Y3Al9V2PdW [P-62m]
functional: ML-r2SCAN
C12: 65 GPa

MgIr3In2 intermetallic [P4/mmm]
functional: ML-r2SCAN
C12: 131 GPa